Surrogate-model predictions

I4/mmm Y2BiO2 (001) on top of P4/nmm LiOH (001)
functional: surrogate r²SCAN+rVV10
remark: this method failed a lab check: work of separation
interface separation energy: 0.91 J/m^2

Fm-3m Rh (111) on top of P6_3/mmc NiSb (10-10)
functional: surrogate r²SCAN+rVV10
interface separation energy: 2.59 J/m^2

Im-3m W (111) on top of Fdd2 Sr3As4 (010)
functional: surrogate r²SCAN+rVV10
remark: this method failed a lab check: work of separation
interface separation energy: 2.42 J/m^2

P4/mmm TiAl (101) on top of P6_3/mmc Pm (0001)
functional: surrogate r²SCAN+rVV10
interface separation energy: 2.64 J/m^2

Pm-3m NbIr3 (110) on top of P-3m1 MgO2H2 (0001)
functional: surrogate r²SCAN+rVV10
remark: this method failed a lab check: work of separation
interface separation energy: 0.82 J/m^2

Pm-3m VTc(100) on F-43m ErNiSb(110)
functional: surrogate r²SCAN+rVV10
remark: this method failed a lab check: work of separation
interface separation energy: 3.22 J/m^2

P6_3/mmc Ti3AlC2 (0001) on top of P6_3/mmc RhTe (10-10)
functional: surrogate r²SCAN+rVV10
interface separation energy: 3.47 J/m^2

I4/m Ti4O5 (100) on top of Fm-3m NaF (100)
functional: surrogate r²SCAN+rVV10
remark: this method failed a lab check: work of separation
interface separation energy: 0.71 J/m^2

Pm-3m NiAl (110) on top of Pnma ThS2 (011)
functional: surrogate r²SCAN+rVV10
remark: this method failed a lab check: work of separation
interface separation energy: 1.31 J/m^2

P2_1/c Co2Al9 (101) on top of Fm-3m Cs2GeF6 (111)
functional: surrogate r²SCAN+rVV10
remark: this method failed a lab check: work of separation
interface separation energy: 0.48 J/m^2

Ba (110) coating on CrB-type NbB (111)
functional: surrogate r²SCAN+rVV10
remark: this method has passed no lab check, and failed one on pairs that react
work of interfacial separation per unit area: 1.88 J/m^2

Pmmn Cu3Al (100) on top of Cmce Ga (100)
functional: surrogate r²SCAN+rVV10
interface separation energy: 2.26 J/m^2

P6_3/mmc Zn (0001) on top of R-3c Al2O3 (01-12)
functional: surrogate r²SCAN+rVV10
remark: this method failed a lab check: work of separation
interface separation energy: 0.67 J/m^2

P6_3/mmc Mg (0001) on top of R-3m Bi (01-12)
functional: surrogate r²SCAN+rVV10
interface separation energy: 1.1 J/m^2

Pm-3n Nb3Te (111) on top of P6_3/mmc AuSn (0001)
functional: surrogate r²SCAN+rVV10
interface separation energy: 3.36 J/m^2

P63/mmc Be(0001) on Fm-3m Ir(110)
functional: surrogate r²SCAN+rVV10
interface separation energy: 5.24 J/m^2

Ni (001) coating on TiO2 (101) (rutile type)
functional: surrogate r²SCAN+rVV10
remark: this method failed a lab check: a work of adhesion's change between two substrates
work of interfacial separation per unit area: 1.72 J/m^2

Pb(111) on ScPO4(100) (zircon structure)
functional: surrogate r²SCAN+rVV10
remark: this method failed a lab check: a work of adhesion's change between two substrates
work of interfacial separation per unit area: 0.36 J/m^2

P42/mnm Ti2N(210) on R-3 ScCl3(0001)
functional: surrogate r²SCAN+rVV10
remark: this method failed a lab check: work of separation
interface separation energy: 0.78 J/m^2

I4/m Ti5Te4 (110) on top of C2/m Ca3V2O8 (100)
functional: surrogate r²SCAN+rVV10
remark: this method failed a lab check: work of separation
interface separation energy: 0.96 J/m^2

Fm-3m CaSe (100) on top of P6_3/mmc YCuO2 (11-20)
functional: surrogate r²SCAN+rVV10
interface separation energy: 0.97 J/m^2

P6/mmm LaGa2 (10-11) on top of Pnma LaYO3 (110)
functional: surrogate r²SCAN+rVV10
remark: this method failed a lab check: work of separation
interface separation energy: 1.18 J/m^2

Im-3m Fe (111) on top of Fm-3m KH (110)
functional: surrogate r²SCAN+rVV10
remark: this method failed a lab check: work of separation
interface separation energy: 0.99 J/m^2

I-43d Y2C3 (110) on top of P6_3/mmc Mg (0001)
functional: surrogate r²SCAN+rVV10
interface separation energy: 1.34 J/m^2

P4_2/mnm TaO2 (110) on top of P6_3/mmc WSe2 (0001)
functional: surrogate r²SCAN+rVV10
remark: this method failed a lab check: work of separation
interface separation energy: 0.34 J/m^2

Pm-3m FeNi3 (100) on top of Fm-3m LaBi (100)
functional: surrogate r²SCAN+rVV10
interface separation energy: 2.12 J/m^2

Fd-3m LiGa (100) on top of R-3m CuCrO2 (1-102)
functional: surrogate r²SCAN+rVV10
remark: this method failed a lab check: work of separation
interface separation energy: 1.29 J/m^2

Fm-3m Ag (100) on top of P6_3/mmc Os (0001)
functional: surrogate r²SCAN+rVV10
interface separation energy: 3.14 J/m^2

Fd-3m Fe3O4 (100) on top of P-4m2 AlInAs2 (001) [zincblende (100)]
functional: surrogate r²SCAN+rVV10
remark: this method failed a lab check: work of separation
interface separation energy: 1.06 J/m^2

P6_3/mmc Co (0001) on top of Cmce Ga (111)
functional: surrogate r²SCAN+rVV10
interface separation energy: 3.16 J/m^2

Pnma NiSi (001) on top of Pm-3n Nb3Au (100)
functional: surrogate r²SCAN+rVV10
interface separation energy: 4.21 J/m^2

P4/nmm Ba2OTe (001) on top of P4/nmm AgLaOS (001)
functional: surrogate r²SCAN+rVV10
interface separation energy: 0.91 J/m^2